Estimated by a model fitted to DFT

{"compound": "Zr₅Si₃(101̄0) deposited on BaMoO₃(110)", "method": "surrogate r2SCAN+rVV10", "work of separation [J/m²]": 2.7}
{"compound": "Yb(111) deposited on SrTiO₃(100)", "method": "surrogate r2SCAN+rVV10", "remark": "this method failed a lab check: work of separation", "work of separation [J/m²]": 1.98}
{"compound": "Pm-3m Pd3Sn(111) on P6/mmm LaZn5(11-21)", "method": "surrogate r2SCAN+rVV10", "work of separation [J/m²]": 2.69}
{"compound": "Rh(111)–NiGe(011) interface", "method": "surrogate r2SCAN+rVV10", "remark": "this method has passed no lab check, and failed one on pairs that react", "work of separation [J/m²]": 3.35}